These calculated values have been blurred a little, so none is exact

Q: What does approximate r2SCAN give for In(i) in charge state +1 in zinc-blende GaSb?
A: The kinetic barrier to long-range diffusion (in all three dimensions) is 1.73 eV.

Q: What does approximate HSE06 give for a single B atom replacing C with S at a site normally held by C as its nearest neighbour in 4H-SiC?
A: The neutral complex dissociation energy is 2.32 eV.

Q: What does approximate r2SCAN give for In_int^+1 in WS2 (bulk 2H) (remark: r2SCAN's barrier changed by -0.28 eV from the smaller supercell to the larger, so it may not be converged in the cell's size)?
A: The diffusion barrier (within the (0 0 1) plane) is 2.11 eV.

Task: estimate the approximate HSE06 result for substitutional In on the Zn sublattice next to a vacancy on the Se site in zinc-blende ZnSe.
Answer: stabilization energy of the pair in In_Zn(+1) + v_Se(+2) → In_Zn–v_Se(+3) -1.51 eV

Q: What does approximate HSE06 give for Au on Si's site next to Sb on Si's site in silicon?
A: The pair binding energy for a Fermi level at the valence band's top is -0.04 eV.

Task: estimate the approximate HSE06 result for B at a Si site paired with Ti substituting for Hf in hafnon, HfSiO4 (remark: the host may rearrange around B_Si–Ti_Hf(+2)).
Answer: binding energy (positive if they attract) (B_Si(+1) + Ti_Hf(+1) → B_Si–Ti_Hf(+2)) 0.35 eV

Task: estimate the approximate r2SCAN result for interstitial Zr [+2] in BN in P63/mmc (hexagonal, unpaired electrons: 2).
Answer: migration barrier (within the (0 0 1) plane) 0.82 eV

Q: What does approximate HSE06 give for the Al_Hf-V_O complex in m-HfO2?
A: The binding energy (positive if they attract) (Al_Hf(0) + v_O(+2) → Al_Hf–v_O(+2)) is 1.06 eV.

Q: What does approximate HSE06 give for hafnium replacing an aluminum atom next to a vacant aluminum site in corundum (Al2O3) (remark: v_Al can rearrange into a lower defect)?
A: The binding energy (positive if they attract) (Hf_Al(0) + v_Al(-3) → Hf_Al–v_Al(-3)) is 0.87 eV.

Task: estimate the approximate HSE06 result for one P atom in place of a host Te atom immediately neighbouring substitutional Ag on the Cd site in zinc-blende CdTe.
Answer: fixed-charge binding energy for Ag_Cd(-1) + P_Te(-1) → Ag_Cd–P_Te(-2) -0.67 eV

Task: estimate the approximate HSE06 result for As on Ge's site next to As on Ge's site in rutile GeO2.
Answer: stabilization energy of the pair in As_Ge(-1) + As_Ge(+1) → As_Ge–As_Ge(0) 0.46 eV

Task: estimate the approximate HSE06 result for a complex of C substituting for O and Y at a site normally held by Hf at nearest-neighbour separation in HfZrO4 in Pc (an ordered alloy).
Answer: energy of the -1/-2 transition below the conduction band bottom 2.04 eV